Values estimated by a neural network for materials that may not exist (not simulated directly):

With ML-r2SCAN+rVV10, we obtain for magnesium barium selenide (Mg<sub>3</sub>BaSe<sub>4</sub>) (P-43m, cubic) (for T = 300 K) a k<sub>L</sub> (no isotope scattering) of 4 W m⁻¹ K⁻¹.